A fitted model's guesses for real and hypothetical materials (not simulated directly):

ML-r2SCAN meta-GGA run on GaHg₂Ba₂F₁₂ [#2] finished: transverse elastic wave velocity vt = 1.8 km s⁻¹
ML-r2SCAN+rVV10 run on AlMn₂Ba₆ [#6] finished: transverse elastic wave velocity vt = 1.3 km s⁻¹
ML-r2SCAN meta-GGA run on W₄Na₁₅O₂₀ [#2] finished: transverse elastic wave velocity vt = 2.8 km s⁻¹
ML-r2SCAN meta-GGA run on AgMg₅Ge₄ [#123] finished: transverse elastic wave velocity vt = 1.6 km s⁻¹